formula, space group, system, functional, remark, result
orthorhombic LiCeYS₄, Imma, -, ML-hybrid DFT (HSE06), -, predicted electronic band gap 2.23 eV
Co5Pt4, Cmcm, -, ML-DFT (r2SCAN), -, bulk modulus B 225 GPa
tetragonal Sn₁₁S₂₀F₄, P4̄, -, ML-hybrid DFT (HSE06), -, predicted electronic band gap 2.20 eV
orthorhombic GeVS, Pmn2₁, -, ML-DFT (r2SCAN), -, bulk modulus B 101 GPa
amorphous Ga₀.₈₂La₀.₀₉Sr₀.₀₉OxNy (N/(N+O) = 0.38), -, -, an ML model of a learned potential, -, ρ_mass 4.64 g/cm3
amorphous Ge₃₁Si₁₄Te₅₅, -, -, ML-DFT (r2SCAN), a learned potential made the glass, static relative permittivity 20.6
P21/c Ag2SiS3(10-1) on P63/mmc Li3P(0001), -, -, ML-r2SCAN+rVV10, this method failed a lab check, W_sep 0.84 J/m²
orthorhombic PtGe(011)/cubic LaSe(100) stack, -, -, ML-r2SCAN+rVV10, this method failed a lab check, W_sep 1.71 J/m²
tetragonal CsNaTlVO₄, I4/mmm, Sn(Tl), ML-hybrid DFT (HSE06), further charges may be stable, transition level ε(1+/0) measured from the VBM 2.78 eV
monoclinic La₁₈YCo₁₁Sn₄, C2/m, -, ML-DFT (r2SCAN), -, bulk modulus B 44.2 GPa
Zn(0001) on a BaO(001) substrate, -, -, ML-r2SCAN+rVV10, this method failed a lab check, W_sep 0.82 J/m²
"HfO₂–Co₃Pt interface, with 7 interfacial O atoms per nm²", -, -, ML-DFT (r2SCAN), a learned potential made the glass; this method failed a lab check, effective work function of the metal on the dielectric 5.54 eV
bilayer AlGeSe₃, -, -, ML-r2SCAN+rVV10, this method failed a lab check, work of separation W_sep 0.249 J/m²
orthorhombic Mo₅PtRh₆, Immm, -, ML-DFT (r2SCAN), -, unscreened plasma frequency 4.62 eV
tetragonal Ga₂MoO₆, P4₂/mnm, "neutral V(Ga), gallium-rich environment", ML-DFT (r2SCAN), -, formation energy E_f 7.77 eV
cubic TmNi₂SnAu₄, Fm3̄m, "Sn–Au antisite pair, charge: 0", ML-DFT (r2SCAN), -, energy required to interchange two atoms on nearby lattice sites 0.57 eV
tetragonal Er₆Pt₃RhAu₂, P4̄2m, -, ML-DFT (r2SCAN), -, formation energy per atom -1.17 eV/atom
(001) orthorhombic WC surface, Immm, -, ML-DFT (PBEsol), -, surface formation energy 2.89 J/m²
orthorhombic SrLaAuSe₃, Cmcm, -, ML-r2SCAN+rVV10, -, bulk modulus B 49.1 GPa
TaRu on top of diamond(100), -, -, ML-r2SCAN with HSE06 band edges, this method failed a lab check, n-type Schottky barrier 4.16 eV
monoclinic DyPd₂Ga, C2/m, -, ML-DFT (r2SCAN), -, bulk modulus B 117 GPa
PbSnO3/KNbO3 on NaTa0.25Nb0.75O3(001), -, -, an ML model of a dielectric-dependent hybrid + spin-orbit coupling, this method failed a lab check, valence band offset of PbSnO₃ with respect to KNbO₃ 0.61 eV
YAlSn, Cmcm, -, ML-DFT (r2SCAN), -, unscreened plasma frequency 4.17 eV
hexagonal ZrPtGa, P6̄2m, -, ML-DFT (r2SCAN), -, unscreened plasma frequency 2.82 eV